Estimated by a model fitted to DFT

P6422 TaSi2(10-10) on I-42d SiO2(001) by ML-predicted r2SCAN+rVV10 (remark: this method failed a lab check: work of separation) => ideal work of separation 2.21 J/m2
cubic NbN(100) deposited on orthorhombic ZnCl<sub>2</sub>(100) by ML-predicted r2SCAN+rVV10 (remark: this method failed a lab check: work of separation) => ideal work of separation 0.95 J/m2
P4132 Mo3Al2C(100) on I4/mmm Sr4As2O(001) by ML-predicted r2SCAN+rVV10 (remark: this method failed a lab check: work of separation) => ideal work of separation 1.85 J/m2
I4/mmm In(101) on P6/mmm YB2(10-10) by ML-predicted r2SCAN+rVV10 => ideal work of separation 2.46 J/m2
I4/mmm ZrAl3(001) on Pm-3m ThTe(110) by ML-predicted r2SCAN+rVV10 => ideal work of separation 1.83 J/m2
cubic NdTe(100) deposited on tetragonal CoPt(101) by ML-predicted r2SCAN+rVV10 => ideal work of separation 2.27 J/m2
tetragonal BaMoO<sub>4</sub>(112) deposited on monoclinic ZnAs<sub>2</sub>(100) by ML-predicted r2SCAN+rVV10 => ideal work of separation 0.59 J/m2
Ir(001) deposited on Sr-ended cubic perovskite-structured SrVO<sub>3</sub>(001) by ML-predicted r2SCAN+rVV10 (remark: this method has passed no lab check, and failed one on pairs that react) => ideal work of separation 1.6 J/m2